Output of a DFT surrogate:

When Ca2Sc3TiGaSe4O6 in P-1 is calculated with ML-r2SCAN, the sub-bandgap reflectance is 0.185.
When layered perovskite strontium pyroniobate in #36 is calculated with ML-HSE06, the sub-bandgap reflectance is 0.115.
When rhombohedral Mo3Fe3O8 in #166 is calculated with ML-HSE06, the sub-bandgap reflectance is 0.202.
We ran ML-r2SCAN+U and HSE06 on BaZr4O8 in P-1 and found that its sub-bandgap reflectance is 0.123.
When orthorhombic PdNiKF5 in #74 is calculated with ML-HSE06, the sub-bandgap reflectance is 0.0479.
When triclinic FeN4O4F6 in #2 is calculated with ML-HSE06, the sub-bandgap reflectance is 0.0525.
When CrCdGa3Te7 in Cm is calculated with ML-r2SCAN and r2SCAN+rVV10, the sub-bandgap reflectance is 0.285.
When monoclinic Au3V2NbS6O21 in #14 is calculated with ML-HSE06, the sub-bandgap reflectance is 0.085.
When orthorhombic VMnMg14O16 in #47 is calculated with ML-r2SCAN+U and HSE06, the sub-bandgap reflectance is 0.079.
We ran ML-HSE06 on tetragonal In2AgAsTe2 in #119 and found that its sub-bandgap reflectance is 0.268.
When Y3VO6 in R-3 is calculated with ML-r2SCAN+U and HSE06, the sub-bandgap reflectance is 0.102.
We ran ML-HSE06 on YBiHfO6 in P-31c and found that its sub-bandgap reflectance is 0.119.
When monoclinic AuCaO2Cl in #11 is calculated with ML-HSE06, the sub-bandgap reflectance is 0.106.
When Mg2VReO6 in P1 is calculated with ML-r2SCAN+U and HSE06, the sub-bandgap reflectance is 0.170.
We ran ML-HSE06 on orthorhombic MoScO4 in #60 and found that its sub-bandgap reflectance is 0.177.
We ran ML-HSE06 on triclinic LaPSe4 in #2 and found that its sub-bandgap reflectance is 0.169.
When monoclinic MnTi3SrSiGeO13 in #8 is calculated with ML-r2SCAN+U and HSE06, the sub-bandgap reflectance is 0.124.
When trigonal Be2NaFr3F8 in #164 is calculated with ML-HSE06, the sub-bandgap reflectance is 0.0355.
We ran ML-HSE06 on orthorhombic AlIn2N3 in #44 and found that its sub-bandgap reflectance is 0.169.
We ran ML-HSE06 on monoclinic Al2NbH3O6 in #8 and found that its sub-bandgap reflectance is 0.090.
We ran ML-r2SCAN+rVV10 and HSE06 on triclinic Si16H12Cl2NiAs8 in #2 and found that its sub-bandgap reflectance is 0.186.
When monoclinic BaZr4P6O24 in #7 is calculated with ML-HSE06, the sub-bandgap reflectance is 0.0607.
When RhCaF5 in P-1 is calculated with ML-HSE06, the sub-bandgap reflectance is 0.0460.
We ran ML-HSE06 on orthorhombic Pb2UZnO8 in #63 and found that its sub-bandgap reflectance is 0.137.
When trigonal GaAl4LaSO12 in #163 is calculated with ML-r2SCAN, the sub-bandgap reflectance is 0.088.
We ran ML-r2SCAN and r2SCAN+rVV10 on orthorhombic ordered Rb0.5Na0.5AgBr2 in #23 and found that its sub-bandgap reflectance is 0.089.
We ran ML-r2SCAN and r2SCAN+rVV10 on monoclinic NAsAl2 in #8 and found that its sub-bandgap reflectance is 0.208.
When monoclinic VSnMgCuO6 in #14 is calculated with ML-HSE06, the sub-bandgap reflectance is 0.138.
We ran ML-HSE06 on monoclinic potassium metagermanate in #15 and found that its sub-bandgap reflectance is 0.0533.
When Ba2Al2O5 in Ima2 is calculated with ML-r2SCAN, the sub-bandgap reflectance is 0.093.
When monoclinic ordered Rb0.5Li3.5SiO4 in #12 is calculated with ML-r2SCAN, the sub-bandgap reflectance is 0.0550.
When C3H3MnLiO6 in P213 is calculated with ML-HSE06, the sub-bandgap reflectance is 0.0399.